Crystal	Space group	Functional	Real part of the refractive index
Cs2PdSb2	Immm	ML-r²SCAN and r²SCAN+rVV10	2.93
trigonal SrIn2AsP	P-3m1	ML-r²SCAN and r²SCAN+rVV10	3.33